Hf2NNa4(10-17) surface (R-3m, #166) / ML-r²SCAN / specific surface energy: 0.35 J m⁻²